Sr3Th2LaP6 [C2/m] was studied in ML-r2SCAN, where its ħω_p equals 2.0 eV. Ti(10-11) grown on Lu2O3(110) was studied in ML-r2SCAN+rVV10 (remark: this method failed a lab check), where its work of separation W_sep equals 2.3 J/m2. Ti4B10Mo6Se5 [Pnnm] was studied in ML-r2SCAN, where its ħω_p equals 2.0 eV. amorphous Zr44Y46Al10 was studied in ML-r2SCAN (remark: a learned potential made the glass), where its mass density equals 5.2 g/cm3.